rhombohedral CaAu8Sb3 (space group R3m) was studied in ML-DFT (r2SCAN), where its bulk modulus equals 98 GPa.
Within ML-DFT (r2SCAN), rhombohedral BaGe6N8 (space group R-3m) is found to have a bulk modulus of 138 GPa.